ML-r²SCAN+U+rVV10 gives MoS2Cl3 (P21/c) a mean electron effective mass of 4 electron masses.
ML-r²SCAN+rVV10 gives Na2Ta3Ag7Se2S10 (P-43m) a mean electron effective mass of 0.9 electron masses.
ML-r2SCAN meta-GGA predicts that hexagonal KGe3TaO9 (P-6c2, hexagonal) has a mean electron effective mass of 0.6 electron masses.
ML-r²SCAN+U predicts that Cu2BrCl3 (C2/m) has a mean electron effective mass of 4 electron masses.
ML-r²SCAN+U+rVV10 gives trigonal ULiCsCl6 (P312, trigonal) a mean electron effective mass of 35 electron masses.
ML-r²SCAN+rVV10 gives monoclinic Pb2Ta2O7 (lead pyrotantalate) (C2/c, monoclinic) a mean electron effective mass of 0.9 electron masses.
ML-r2SCAN meta-GGA gives monoclinic BaSc2F8 (C2/m, monoclinic) a mean electron effective mass of 6 electron masses.
ML-r2SCAN meta-GGA gives AgGeMoAsO8 (Cm) a mean electron effective mass of 1.9 electron masses.